Predictions of a model fitted to DFT for possibly hypothetical materials.

When Er5Tl3 [#140] is calculated with ML-r2SCAN+rVV10 (remark: 4f levels left out), the predicted energy gap is 0.00 eV.

We ran ML-r2SCAN on TbHo2Se3(211) surface [#97] and found that its E_surf is 0.71 J/m2.

When monolayer WSe2 on VTe2 is calculated with ML-r2SCAN+rVV10, the work per unit area to rigidly separate the interface is 0.29 J/m2.

We ran ML-r2SCAN on YSbOF4 [Fdd2] (at 300 K) and found that its κ_lat without phonon-isotope scattering is 1.35 W/(m K).

When MgSbS2Br [#12] is calculated with ML-r2SCAN, the hole effective mass is 1.41 m₀.

When ThIrAlH2 [#194] is calculated with ML-r2SCAN, the predicted energy gap is 0.00 eV.

When the (001) surface of Ba4Nb25O40 [P2/m] is calculated with an ML model of the study of adsorption in HSE06 (starting from r2SCAN+rVV10's structures), the adsorption energy E_ads of CO calculated with the HSE06 hybrid functional is -0.64 eV.

We ran ML-HSE06 on ordered Ge0.75Si0.25OSe [#111] and found that its high-frequency dielectric constant is 4.10.